{"formula": "IrTe₂/ML α-In₂Se₃ (tetrahedral In down) contact", "xc": "ML-r2SCAN+rVV10", "unrelaxed interfacial cleavage energy [J m-2]": 0.28}
{"formula": "PdTe₂/ML BiOI contact", "xc": "ML-r2SCAN+rVV10", "unrelaxed interfacial cleavage energy [J m-2]": 0.23}
{"formula": "monolayer BiOBr on NbS2", "xc": "ML-r2SCAN+rVV10", "unrelaxed interfacial cleavage energy [J m-2]": 0.23}
{"formula": "Ag(111)/ML Sb₂Te₃ contact", "xc": "ML-r2SCAN+rVV10", "unrelaxed interfacial cleavage energy [J m-2]": 0.83}
{"formula": "monolayer PtS2 on Au(100)", "xc": "ML-r2SCAN+rVV10", "unrelaxed interfacial cleavage energy [J m-2]": 0.85}
{"formula": "Fe(110)/ML GaTe contact", "xc": "ML-r2SCAN+rVV10", "unrelaxed interfacial cleavage energy [J m-2]": 1.20}
{"formula": "W(110)/ML SnS contact", "xc": "ML-r2SCAN+rVV10", "unrelaxed interfacial cleavage energy [J m-2]": 3.77}
{"formula": "monolayer MoSSe (S side down) on PtTe", "xc": "ML-r2SCAN+rVV10", "unrelaxed interfacial cleavage energy [J m-2]": 0.34}
{"formula": "TaSe₂/ML phosphorene contact", "xc": "ML-r2SCAN+rVV10", "unrelaxed interfacial cleavage energy [J m-2]": 0.30}
{"formula": "monolayer GaTe on Ti(11-20)", "xc": "ML-r2SCAN+rVV10", "unrelaxed interfacial cleavage energy [J m-2]": 4.62}
{"formula": "NiTe₂/ML α-In₂Se₃ (tetrahedral In down) contact", "xc": "ML-r2SCAN+rVV10", "unrelaxed interfacial cleavage energy [J m-2]": 0.27}
{"formula": "VN(100)/ML WS₂ contact", "xc": "ML-r2SCAN+rVV10", "unrelaxed interfacial cleavage energy [J m-2]": 0.57}
{"formula": "CuZn(110)/ML BiOBr contact", "xc": "ML-r2SCAN+rVV10", "unrelaxed interfacial cleavage energy [J m-2]": 0.31}
{"formula": "monolayer phosphorene on Os(0001)", "xc": "ML-r2SCAN+rVV10", "unrelaxed interfacial cleavage energy [J m-2]": 3.72}
{"formula": "monolayer PtTe2 on W(110)", "xc": "ML-r2SCAN+rVV10", "unrelaxed interfacial cleavage energy [J m-2]": 1.98}
{"formula": "AuAl₂(111)/ML antimonene contact", "xc": "ML-r2SCAN+rVV10", "unrelaxed interfacial cleavage energy [J m-2]": 0.87}
{"formula": "VSe₂/ML α-In₂Se₃ (octahedral In down) contact", "xc": "ML-r2SCAN+rVV10", "unrelaxed interfacial cleavage energy [J m-2]": 0.25}
{"formula": "monolayer HfSe2 on AuAl2(111)", "xc": "ML-r2SCAN+rVV10", "unrelaxed interfacial cleavage energy [J m-2]": 0.69}
{"formula": "ZrTe₂/ML GaTe contact", "xc": "ML-r2SCAN+rVV10", "unrelaxed interfacial cleavage energy [J m-2]": 0.24}
{"formula": "monolayer α-In2Se3 (tetrahedral In down) on IrO2(110)", "xc": "ML-r2SCAN+rVV10", "unrelaxed interfacial cleavage energy [J m-2]": 1.08}
{"formula": "TaN(100)/ML Bi₂Te₃ contact", "xc": "ML-r2SCAN+rVV10", "unrelaxed interfacial cleavage energy [J m-2]": 1.54}
{"formula": "NiTe₂/ML GeS contact", "xc": "ML-r2SCAN+rVV10", "unrelaxed interfacial cleavage energy [J m-2]": 0.36}
{"formula": "Rh(110)/ML SnS contact", "xc": "ML-r2SCAN+rVV10", "unrelaxed interfacial cleavage energy [J m-2]": 3.75}
{"formula": "monolayer phosphorene on graphite", "xc": "ML-r2SCAN+rVV10", "unrelaxed interfacial cleavage energy [J m-2]": 0.34}